Estimated by a model fitted to DFT

| compound | theory | remark | work of separation [J/m²] |
|---|---|---|---|
| tetragonal Nb4O5 (100) on cubic CuBr (110) | estimated r2SCAN+rVV10 | this method failed a lab check: work of separation | 1.7 |
| D03 LaMg3 (100) on monoclinic TaON (100) | estimated r2SCAN+rVV10 | this method failed a lab check: work of separation | 2.3 |
| monoclinic Ga2Se3 (010) on cubic CaS (100) | estimated r2SCAN+rVV10 | - | 0.6 |
| P42/mnm MnF2(101) on Cmcm MgTi2O5(001) | estimated r2SCAN+rVV10 | - | 1.1 |
| Ir (001)–C-terminated W2C (110) interface | estimated r2SCAN+rVV10 | this method has passed no lab check, and failed one on pairs that react | 4.5 |
| antifluorite Be2C (111) on orthorhombic SrCaSn (100) | estimated r2SCAN+rVV10 | - | 0.7 |
| tetragonal PdHg (101) on β-TeO3 (10-11) | estimated r2SCAN+rVV10 | this method failed a lab check: work of separation | 1.6 |
| hexagonal Y5Ge3 (0001) on bcc Nb (111) | estimated r2SCAN+rVV10 | - | 3.5 |
| cubic La (100) on C15 NdPt2 (110) | estimated r2SCAN+rVV10 | - | 3.2 |
| cubic ThN (111) on hexagonal AlN (10-10) | estimated r2SCAN+rVV10 | this method failed a lab check: work of separation | 2.5 |
| Pm-3n Mo3Si(100) on Pm-3m TaIr3(100) | estimated r2SCAN+rVV10 | - | 5.1 |
| monoclinic Ta6S (10-1) on cubic LaNi2 (110) | estimated r2SCAN+rVV10 | - | 3.6 |
| fergusonite GdNbO4 (010) on zinc-blende ZnTe (110) | estimated r2SCAN+rVV10 | - | 0.3 |
| tetragonal NbAs (103) on rhombohedral LaAlO3 (10-14) | estimated r2SCAN+rVV10 | this method failed a lab check: work of separation | 0.9 |
| cubic TmMg (100) on half-Heusler HoNiSb (110) | estimated r2SCAN+rVV10 | this method failed a lab check: work of separation | 2.4 |
| Fm-3m K2Pt(111) on Fm-3m Li2Te(111) | estimated r2SCAN+rVV10 | - | 0.4 |
| anti-ThCr2Si2-type Gd2BiO2 (001) on rhombohedral LiPb (10-11) | estimated r2SCAN+rVV10 | - | 1.6 |
| cubic FeRh (111) on cubic LaNi2 (100) | estimated r2SCAN+rVV10 | - | 3.4 |
| cubic PrB6 (111) on monoclinic MoO2 (100) | estimated r2SCAN+rVV10 | - | 1.8 |
| P6/mmm NbB2(10-11) on Pm-3m ErMg(110) | estimated r2SCAN+rVV10 | - | 3 |
| cubic YIr2 (110) on fcc Pt (111) | estimated r2SCAN+rVV10 | - | 4.4 |
| P63/mmc AuSn(10-10) on I41/amd WB(112) | estimated r2SCAN+rVV10 | - | 1.8 |
| cubic KZnF3 (110) on orthorhombic BeSiN2 (010) | estimated r2SCAN+rVV10 | - | 2.1 |
| bcc Ta (111) on cubic AlP (111)A | estimated r2SCAN+rVV10 | this method failed a lab check: work of separation | 3.8 |
| cubic YSe (100) on chalcopyrite MgGeP2 (101) | estimated r2SCAN+rVV10 | this method failed a lab check: work of separation | 1 |
| hexagonal Tb (0001) on rhombohedral B6As (01-12) | estimated r2SCAN+rVV10 | this method failed a lab check: work of separation | 3.7 |
| cubic ScPt3 (100) on bcc Cr (100) | estimated r2SCAN+rVV10 | - | 4.5 |
| P4/mmm BaNb4O6(100) on Fddd InOF(101) | estimated r2SCAN+rVV10 | this method failed a lab check: work of separation | 2.3 |
| rhombohedral KErS2 (0001) on hexagonal ScAl3C3 (0001) | estimated r2SCAN+rVV10 | - | 0.5 |
| hexagonal HfB2 (10-11) on CsCl-type PrHg (110) | estimated r2SCAN+rVV10 | - | 2.3 |
| cubic MgAl2O4 (110) on cubic PbS (110) | estimated r2SCAN+rVV10 | - | 0.9 |
| F-43m ZnSe(110) on P213 RuGe(110) | estimated r2SCAN+rVV10 | - | 0.9 |